README: all listed values are machine-learned estimates of what the stated method would give and should not be cited as calculations or measurements. Some random noise has been added.

For the In-on-Si substitution at the interface between CuAl and SiGe(110) (remark: an idealized interface), we find the ML-predicted r2SCAN dopant segregation energy to be -1.4 eV.
Within ML-predicted r2SCAN, the energy of segregation (dopant at the optimal interface site minus dopant in the semiconductor) for substitutional In at the interface of Si(110) with an overlayer of Ga (remark: an idealized interface) comes to -1.0 eV.
According to ML-predicted r2SCAN, the interface segregation energy for the Ge_Si substitutional defect located at the Si(110)/Hf boundary (remark: an idealized interface) equals 0.01 eV.
The ML-predicted r2SCAN value of the best-site segregation energy (interface minus semiconductor interior) for an interstitial Nb atom at the interface of Si(111) with an overlayer of Pd5B2 (remark: an idealized interface) is -1.8 eV.
Based on ML-predicted r2SCAN, the segregation energy per dopant atom for the C_i defect at the interface of Ti3Ga (relaxed from COD 1523233) on Si(111) (remark: an idealized interface) is estimated at -2.8 eV.
The interfacial segregation energy obtained with ML-predicted r2SCAN for Pd at an interstitial site at the interface of SiGe(001) with an overlayer of YCu2 (remark: an idealized interface) is -2.2 eV.
For reference, the ML-predicted r2SCAN bulk-to-interface transfer energy (dopant energy at the best interface site minus that in the semiconductor) for an interface between GdSi (FeB type) and Ge(110) containing one Nb atom in an interstitial position (remark: an idealized interface) is about -4.4 eV.
Question: For one W atom in an interstitial position at the SiGe(001) face beneath a layer of Pt3Si (remark: an idealized interface), what is the segregation energy (best interface site versus semiconductor bulk, negative values favour pile-up) in ML-predicted r2SCAN? Answer: -3.4 eV.
Property: segregation energy (final minus initial energy as the dopant leaves the semiconductor interior for the best interface site); system: interstitial Cr at the buried interface of Pt3Si-covered SiGe(001) (remark: an idealized interface); ML-predicted r2SCAN value: about -1.67 eV.
Property: dopant segregation energy (best interface site relative to the semiconductor interior, negative if the interface is preferred); system: one Hf atom in an interstitial position at the interface of Si(001) with an overlayer of NbIr (relaxed from COD 2310164) (remark: an idealized interface); ML-predicted r2SCAN value: -3.32 eV.
Method: ML-predicted r2SCAN; property: interfacial segregation energy; structure: the In-on-Si substitution in the interfacial region of Cr3Si/Si(001) (remark: an idealized interface); value: -1.47 eV.
